Wherever a method is named below, the value is a machine-learned estimate of what it would give, not a calculation or measurement. Some random noise has been added.

In the case of the Gd (hcp)/SiGe(001) interface with the Bi-on-Si substitution (remark: an idealized interface), the segregation energy (negative when the best interface site is more stable than a site inside the semiconductor) from surrogate r2SCAN is about -2.5 eV.
Surrogate HSE06 predicts the neutral-pair binding energy for Ag on the Al sublattice adjacent to Ta at a site normally held by Al in AlAs (F-43m) to be about 2.05 eV.
For one B atom in an interstitial position located at the Ge(001)/NiGe boundary (remark: an idealized interface), we find the surrogate r2SCAN dopant segregation energy (positive if the dopant prefers the semiconductor interior to every interface site) to be -2.55 eV.
Surrogate HSE06 puts the defect binding energy (pair and separate parts all uncharged, positive means bound) for Sr on the Ge sublattice paired with Mg at a site normally held by Ge at nearest-neighbour distance in Ge at about 2.2 eV.
Checked the surrogate HSE06 pairing energy (isolated neutral defects minus neutral pair, positive if bound) for the nearest-neighbour configuration of P substituting for Sb and a single C interstitial in GaSb and got about 1.2 eV.
Surrogate r2SCAN puts the relaxed separation work for Ca(001) on Hf-ended aluminium diboride-type HfB2(0001) with an amount of H equivalent to 1/2 ML between them (remark: not checked against measurements) at about 1.86 J/m².
Checked the surrogate r2SCAN impurity-modified work of separation for an overlayer of Y(0001) on MoB(112) (α-MoB structure) with H at 1/3 monolayer coverage at the buried interface (remark: not checked against measurements) and got 3.33 J/m2.
The short answer is that the surrogate r2SCAN best-site segregation energy (interface minus semiconductor interior) for amorphous Sc2O3 on Si3Ge(001) with the Co interstitial at the interface (remark: an idealized interface; a learned potential made the glass) is 0.00 eV.
For a system consisting of the Pb(001)/C40-type TaSi2(11-21) interface with 13.0 atoms of Cl per square nanometre (remark: not checked against measurements), the surrogate r2SCAN relaxed work of adhesion is 0.7 J/m2.
Using surrogate r2SCAN, we find that the relaxed film-substrate work of separation for an interface holding B at 0.43 monolayer coverage between Ru(0001) and rock salt-type LiF(001) (remark: not checked against measurements) is 0.5 J/m2.
What does surrogate r2SCAN give for the interface segregation energy of Be on the Si sublattice at the Si(111) face beneath a layer of Sn (white tin) (remark: an idealized interface)? -0.7 eV.
For the nearest-neighbour pair of a single Sc atom replacing Mo and an added F atom on top of the layer in monolayer MoSe2, we find the surrogate HSE06 neutral-pair binding energy (positive when the pair is more stable than its separate neutral parts) to be 1.30 eV.
The short answer is that the surrogate r2SCAN segregation energy per atom (most stable interface position minus a position inside the semiconductor) for Bi on a host lattice site at the Si(001) face beneath a layer of La3In (remark: an idealized interface) is -2.0 eV.
[surrogate r2SCAN] The relaxed separation energy per unit area for an interface holding 4.2 H atoms per square nanometre between Ir(111) and O-ended PtCoO2(0001) (delafossite structure) (remark: not checked against measurements) is 1.26 J/m2.
